Q: What does ML-r2SCAN+rVV10 with HSE06 band edges give for trigonal SiO2(01-11) covered by K2PtCl4(201), coincidence cell 3?
A: The Ec(film) - Ec(substrate) is -1.38 eV.

Q: What does ML-r2SCAN+rVV10 with HSE06 band edges give for GaBO3(10-11) covered by Gd2O3(110) (remark: 4f levels left out)?
A: The Ec(film) - Ec(substrate) is 0.35 eV.

Task: estimate the ML-r2SCAN+rVV10 with HSE06 band edges result for monoclinic BiVO4(010) covered by ZnWO4(110).
Answer: Ec(film) - Ec(substrate) 0.51 eV

Q: What does ML-r2SCAN+rVV10 with HSE06 band edges give for Ca3BiN(100) covered by Ba2MgWO6(110)?
A: The Ec(film) - Ec(substrate) is -0.80 eV.

Task: estimate the ML-r2SCAN+rVV10 with HSE06 band edges result for ScN(100) covered by HfGeO4(112).
Answer: Ec(film) - Ec(substrate) 2.55 eV

Task: estimate the ML-r2SCAN+rVV10 with HSE06 band edges result for GaS(0001) covered by ZnO(11-20).
Answer: Ec(film) - Ec(substrate) -0.19 eV

Task: estimate the ML-r2SCAN+rVV10 with HSE06 band edges result for Cmc21 BaZnF4(110) on I4/mmm Rb2HgO2(001).
Answer: Ec(film) - Ec(substrate) 1.28 eV

Q: What does ML-r2SCAN+rVV10 with HSE06 band edges give for Si(110) covered by YCuS2(100), coincidence cell 2?
A: The Ec(film) - Ec(substrate) is 0.32 eV.

Q: What does ML-r2SCAN+rVV10 with HSE06 band edges give for RbI(100) covered by SnF4(001)?
A: The Ec(film) - Ec(substrate) is -4.03 eV.

Task: estimate the ML-r2SCAN+rVV10 with HSE06 band edges result for R-3m YOF(0001) on I-4 Cu2ZnSnS4(001), fit 2.
Answer: Ec(film) - Ec(substrate) 2.67 eV

Q: What does ML-r2SCAN+rVV10 with HSE06 band edges give for Ca2Si(001) covered by NaH(100)?
A: The Ec(film) - Ec(substrate) is 0.83 eV.

Q: What does ML-r2SCAN+rVV10 with HSE06 band edges give for P4mm BaTiO3(100) on F-43m GaN(110)?
A: The Ec(film) - Ec(substrate) is -0.69 eV.